Estimates, from a fitted model

For each compound: ML-estimated fundamental band gap [electronvolts]; ML-estimated incompressibility [GPa]; ML-estimated volume per atom [Å^3]
Mn2P3Cl | 0.9 63 16.01
Ag0.2Na0.8MgSO4F | 5.1 64 11.80
CrSb2(PbO2)6 | 2.2 67 15.46
Pb2Bi2Te2O3 | 0.55 60 22.9
AgIn0.94Sn0.06O2 | 3.0 129 14.45
Li0.5Ag0.5BiSe2 | 0.47 45.8 24.9
Be2Cd2In6Te13 | 1.4 31.8 32.1
RbNdHgS3 | 3.0 35.1 27.4
Ba1.16Sr0.84ZnWO6 | 3.6 133 13.08
Dy2Ti2S2O5 | 1.9 129 14.83
Li1.75Na0.25TiTeO6 (Pnn2) | 3.6 104 10.70
Nd5O4(TeO3)2Cl3 (C2/m) | 3.9 72 17.94
Bi1.67Sb0.33YO4Cl | 2.3 75 16.45
SrAg2GeSe4 | 1.4 40.6 25.3
Sr3Al0.85Cr0.15HO4 (Pnma) | 2.9 84 14.48
Rb2Ba2S3O12 | 7.5 37.8 15.79